| crystal | symmetry | method | CB1–CB2 separation [eV] |
|---|---|---|---|
| ScAgO2 | Pna2_1, no. 33 | ML-r²SCAN | 1.87 |
| C10H5Cl4NS2 | P2_1, no. 4 | ML-r2SCAN+rVV10 | 0.00 |
| Zn2SO7Ru | P2_1, no. 4 | ML-r²SCAN | 0.06 |
| AlAgSSe | Cc, no. 9 | ML-r2SCAN+rVV10 | 1.05 |
| Sm2SiO5 | P-1, no. 2 | ML-r²SCAN | 0.24 |
| C22H16S2O2 | P-1, no. 2 | ML-r2SCAN+rVV10 | 0.08 |
| Bi2Ba3Te2Se4 | R-3m, no. 166 | ML-r2SCAN+rVV10 | 0.42 |
| Ga2LuTlS4 | R-3m, no. 166 | ML-r²SCAN | 0.34 |
| Ru4H3BSi12O12 | Cm, no. 8 | ML-r2SCAN+rVV10 | 0.12 |
| AcLaO4 | I4_1/a, no. 88 | ML-r²SCAN | 0.22 |
| ZnCaTeO5 | C2/c, no. 15 | ML-r²SCAN | 2.59 |
| Se10H20O3S2 | P-1 | ML-r2SCAN+rVV10 | 0.15 |
| C6H4N2Te4 | P2_1/c, no. 14 | ML-r2SCAN+rVV10 | 0.01 |
| SnSi23Se48 | C2, no. 5 | ML-r²SCAN | 0.07 |
| CaTb2BaO5 | Pnma, no. 62 | ML-r²SCAN | 0.12 |
| Cu2NaICl2 | P2_1/m, no. 11 | ML-r2SCAN+rVV10 | 1.25 |
| Lu3SrO4I3 | I4mm, no. 107 | ML-r2SCAN+rVV10 | 0.13 |
| Tl2Li2SeO3 | C2, no. 5 | ML-r²SCAN | 2.27 |
| H2Au4C3BrCl6 | P-31c, no. 163 | ML-r2SCAN+rVV10 | 0.15 |
| Li4Ca3Ge2N6 | C2/m | ML-r²SCAN | 0.60 |
| ErS2 | C2/c, no. 15 | ML-r2SCAN+rVV10 | 1.00 |
| barium oxychloride (Ba4OCl6) | P4_2/nmc, no. 137 | ML-r²SCAN | 0.22 |
| AlNi2SbO6 | P2_1/c, no. 14 | ML-r²SCAN | 0.85 |
| ZrH2Se | R3m | ML-r²SCAN | 0.45 |
| Mo2Ag6O7IF3 | P3m1, no. 156 | ML-r²SCAN | 0.54 |
| aluminum titanate (Al2TiO5) | P2_1, no. 4 | ML-r²SCAN | 0.03 |
| Na3Nb2AlSe11 | P2/c | ML-r2SCAN+rVV10 | 0.00 |
| FrSb2O8P | C2/m, no. 12 | ML-r²SCAN | 2.18 |
| AgAuGa2S4 | R-3m | ML-r²SCAN | 1.54 |
| AsO2F | Pnna, no. 52 | ML-r²SCAN | 1.01 |
| C5H9LuN2O8 | C2221 | ML-r2SCAN+rVV10 | 0.00 |
| C12H7BrMo2O2S | P-1, no. 2 | ML-r2SCAN+rVV10 | 0.04 |